formula  symmetry  functional  shear modulus [GPa]
V$_6$MgTe  No. 164  ML-r2SCAN  51
Y$_2$Hg$_3$Ge$_3$F$_{24}$  No. 2  ML-r2SCAN  18.3